Surrogate-model predictions

Calculations on diffusion of C-site Ta via C vacancies in 4H-SiC (P6_3mc) (2- charge state) with ML-predicted DFT-r2SCAN yield a migration barrier of 3.77 eV.

Calculations on interstitial Ge (Ge_i) diffusion in CdTe (cadmium telluride) (4+ charge state) with ML-estimated DFT-r2SCAN yield a migration barrier of 1.22 eV.